crystal; space group; case; functional; remark; result
YInO3/CaHf0.5Ti0.5O3 on LaGaO3(001); -; -; an ML model of a dielectric-dependent hybrid + spin-orbit coupling; this method failed a lab check; hole barrier from the first layer into the second 0.49 eV
N10Ge15Te48Se27 glass; -; -; ML-r²SCAN+rVV10; a learned potential made the glass; density 4.97 g/cm³
trigonal Al2 O19 Si2 Y4 Zr3; P312; temperature: 300; ML-r²SCAN; -; mean lattice thermal conductivity with one isotope of each element at 300 K by the Boltzmann equation in r2SCAN 1.67 W/(m K)
orthorhombic thulium strontium carbide (Tm3SrC4); Immm; -; ML-r²SCAN; -; bulk modulus 93 GPa
monolayer Sb2Te3 on Td-WTe2; -; -; ML-r²SCAN+rVV10 with HSE06 band edges; this method failed a lab check; electron barrier 0.29 eV
tetragonal intermetallic TiPt(110); P4/mmm; -; ML-r²SCAN; -; surface energy 2.07 J/m2
InGaP2(100) [P-4m2] [zincblende (110)] covered by Pt(100) [Fm-3m]; -; -; ML-r²SCAN+rVV10 with HSE06 band edges; this method failed a lab check; electron barrier 0.82 eV
monolayer Bi2Se3 on Mg(10-10); -; -; ML-r²SCAN+rVV10; -; unrelaxed work of separation 1.86 J/m²
BaMg2P2(0001) [P-3m1] covered by NiAl(110) [Pm-3m]; -; -; ML-r²SCAN+rVV10 with HSE06 band edges; this method failed a lab check; electron barrier 0.40 eV
monoclinic lead protactinium oxide (Pb2Pa2O7); Cc; -; ML-r²SCAN; -; predicted band gap 2.63 eV
monoclinic lanthanum gallium nitride (La2GaN3); C2/c; interstitial Ni atom, in the growth that favours it most; ML-r²SCAN with HSE06 band edges; further charges may be stable; formation energy with Fermi level in mid gap 2.29 eV
orthorhombic dialuminum tritelluride; Pnma; neutral missing Al atom, Al-rich; ML-r²SCAN; -; formation energy 2.62 eV
orthorhombic francium barium mercury fluoride (FrBaHgF6); Imma; -; ML-r²SCAN; -; electron effective mass 16.9 m_e
LaTi/amorphous HfO2 stack; -; -; ML-r²SCAN; "a learned potential made the glass; this method failed a lab check"; effective work function 3.30 eV
HfZrOs4Si2; P4/mmm; -; ML-r²SCAN; -; shear modulus 123 GPa
rhombohedral barium metastannate(11-20); R3c; -; ML-r²SCAN; -; ionization potential 6.36 eV
BaHf0.5Ge0.5O3/AgTa0.5Nb0.5O3, strained to PrScO3 (001); -; -; an ML model of a dielectric-dependent hybrid + spin-orbit coupling; this method failed a lab check; electron barrier from the first layer into the second -2.75 eV
NaBr(100) [Fm-3m]/PrMg(100) [Pm-3m] interface; -; -; ML-r²SCAN+rVV10; this method failed a lab check; work of separation 0.59 J/m²
monoclinic lanthanum beryllium oxide (La2BeO4); P2_1/c; -; ML-r²SCAN; without LO-TO splitting; highest zone-center phonon 818 cm-1
orthorhombic intermetallic SnIr6Al5; Pbam; -; ML-r²SCAN; -; bulk modulus 239 GPa
triclinic barium titanium sulfide (BaTi5S11); P-1; -; ML-r²SCAN; -; static dielectric constant 56.4
amorphous Ga22As19Te26Se33; -; -; ML-r²SCAN; a learned potential made the glass; static dielectric constant 16.4
triclinic O12 Se1 W3; P1; -; ML-HSE06+D3; -; predicted band gap 3.04 eV
orthorhombic Ga2 O5 Si1; Fddd; missing Si atom; ML-HSE06; further charges may be stable; transition level above valence band (0/-1) 2.72 eV